These calculated values have been blurred a little, so none is exact

Within approximate hybrid DFT (HSE06), the Mg_Zn–Li_Zn center in Ga1 In1 O4 Zn1 (P2/m) (ordered arrangement of the alloy atoms) is found to have an Eb (energy released on pairing) for (Li_Zn-Mg_Zn)[0] from Li_Zn[0] + Mg_Zn[0] of 0.25 eV. Within approximate hybrid DFT (HSE06), La on Hf's site next to Sr on Hf's site in HfZrO4 (Pc) (an ordered alloy) (remark: the host may rearrange around La_Hf–Sr_Hf(+1); the host may rearrange around Sr_Hf(+1)) is found to have an Eb (energy released on pairing) for (La_Hf-Sr_Hf)[+] from La_Hf[0] + Sr_Hf[+] of 0 eV. C on Ge's site next to Si on Ge's site in diamond-cubic Ge (Fd-3m) was studied in approximate hybrid DFT (HSE06), where its Eb (energy released on pairing) for (C_Ge-Si_Ge)[0] from C_Ge[0] + Si_Ge[0] equals 0.26 eV. Within approximate hybrid DFT (HSE06), the Ga_Zr–Ga_Zr center in m-ZrO2 (remark: the host may rearrange around Ga_Zr(+2)) is found to have an Eb (energy released on pairing) for Fermi level at the host's own trapped hole's level of 0.83 eV. A vacancy of O next to a vacancy of O in MgO (Fm-3m) was studied in approximate hybrid DFT (HSE06), where its Eb (energy released on pairing) for (V_O-V_O)[4+] from V_O[2+] + V_O[2+] equals -1.26 eV. The N_As–N_As center in ZB GaAs was studied in approximate hybrid DFT (HSE06), where its Eb (energy released on pairing) for EF = Ev + Eg/2 equals -0.41 eV. Within approximate hybrid DFT (HSE06), the V_O–V_O center in α-quartz GeO2 is found to have an Eb (energy released on pairing) for neutral defects of 0.1 eV. Within approximate hybrid DFT (HSE06), the Zn_Al–Mg_Al center in 2H-AlN is found to have an Eb (energy released on pairing) for (Mg_Al-Zn_Al)[0] from Mg_Al[0] + Zn_Al[0] of 0.24 eV. Within approximate hybrid DFT (HSE06), the H_i–C_N center in h-BN is found to have an Eb (energy released on pairing) for EF = Ev + Eg/2 of 2.97 eV. Within approximate hybrid DFT (HSE06), the C_O–C_O center in bixbyite In2O3 (Ia-3) (remark: C_O–C_O(+6) may not be converged; the host may rearrange around C_O(+4); a level of C_O–C_O may be missing) is found to have an Eb (energy released on pairing) for (C_O-C_O)[6+] from C_O[2+] + C_O[4+] of -0.51 eV. F on N's site next to Ge on Ga's site in wurtzite GaN (P63mc) was studied in approximate hybrid DFT (HSE06), where its Eb (energy released on pairing) for neutral defects equals 1.52 eV. C on O's site next to interstitial Cu in monoclinic HfO2 (P21/c) was studied in approximate hybrid DFT (HSE06) (remark: C_O–Cu_i(+7) may not be converged; the host may rearrange around C_O(+6); C_O(+6) may not be converged; a level of C_O–Cu_i may be missing), where its Eb (energy released on pairing) for (C_O-Cu_i)[7+] from C_O[6+] + Cu_i[+] equals -0.14 eV. Within approximate hybrid DFT (HSE06), the V_O–C_Al center in corundum (Al2O3) (remark: C_Al–v_O can rearrange into a lower defect) is found to have an Eb (energy released on pairing) for neutral defects of 2.17 eV. The N_C–As_C center in diamond (C) was studied in approximate hybrid DFT (HSE06), where its Eb (energy released on pairing) for (As_C-N_C)[0] from As_C[+] + N_C[-] equals 2.15 eV. The Li_Zn–In_Zn center in zincite (ZnO) was studied in approximate hybrid DFT (HSE06) (remark: Li_Zn probably holds its hole too weakly here), where its Eb (energy released on pairing) for (In_Zn-Li_Zn)[0] from In_Zn[+] + Li_Zn[-] equals 0.41 eV. Ga on Si's site next to S on O's site in alpha-quartz SiO2 (P3221) was studied in approximate hybrid DFT (HSE06), where its Eb (energy released on pairing) for EF = Ev + Eg/2 equals 0.75 eV. The Li_Be–B_Be center in wurtzite BeO (P63mc) was studied in approximate hybrid DFT (HSE06), where its Eb (energy released on pairing) for (B_Be-Li_Be)[0] from B_Be[+] + Li_Be[-] equals 0.55 eV. The N_i–O_C center in 4H-SiC was studied in approximate hybrid DFT (HSE06) (remark: O_C–N_i(+1) can rearrange into a lower defect; O_C–N_i can rearrange into a lower defect; N_i can rearrange into a lower defect), where its Eb (energy released on pairing) for EF = Ev + Eg/2 equals 2.13 eV. F on O's site next to interstitial H in Si2N2O (Cmc21) was studied in approximate hybrid DFT (HSE06) (remark: the host may rearrange around F_O–H_i(0); the host may rearrange around F_O(0)), where its Eb (energy released on pairing) for neutral defects equals 4.42 eV. The Ti_Si–Mg_Si center in beta-Si3N4 was studied in approximate hybrid DFT (HSE06) (remark: some electrons of Mg_Si–Ti_Si(-3) may be the host's own), where its Eb (energy released on pairing) for n-type limit, EF = Ec equals -1.61 eV. Within approximate hybrid DFT (HSE06), Pt on Si's site next to interstitial C in diamond cubic Si (Fd-3m) (remark: Pt_Si–C_i can rearrange into a lower defect) is found to have an Eb (energy released on pairing) for (Pt_Si-C_i)[+] from Pt_Si[+] + C_i[0] of 1.32 eV. Within approximate hybrid DFT (HSE06), a vacancy of Cd next to a vacancy of Te in zinc-blende CdTe (F-43m) is found to have an Eb (energy released on pairing) for neutral defects of 2.74 eV. P on Si's site next to interstitial H in zinc-blende SiGe (F-43m) (an ordered alloy) was studied in approximate hybrid DFT (HSE06) (remark: P_Si(+1) can rearrange into a lower defect), where its Eb (energy released on pairing) for n-type limit, EF = Ec equals 0.65 eV. Within approximate hybrid DFT (HSE06), the N_O–F_O center in anatase TiO2 (I41/amd) (remark: F_O–N_O(+6) has rearranged away from the named sites; F_O–N_O(+6) may not be converged) is found to have an Eb (energy released on pairing) for (F_O-N_O)[6+] from F_O[+] + N_O[5+] of -0.27 eV.